## Pt5Pd5Sc12Mg2 in Immm, No. 71
ML-DFT (r2SCAN) results
ε″ (interband, 0.5 eV): 99

## TaCoRhGa in F-43m
ML-DFT (r2SCAN) results
cell volume per atom: 14 Å3/atom